Estimates from a network trained on simulations for known or invented materials:

crystal & space group & system & functional & remark & transition level above valence band (+1/0) [eV] \\
\hline
Ag$_2$InGaO$_4$ & P$\bar{3}$m1, No. 164 & point defect Te$_\text{O}$ & ML-HSE06 & further charges may be stable & 0.73 \\
MgCdSi$_2$P$_4$ & I$\bar{4}$, No. 82 & point defect In$_\text{Cd}$ & ML-r2SCAN with HSE06 band edges & further charges may be stable & 2.12 \\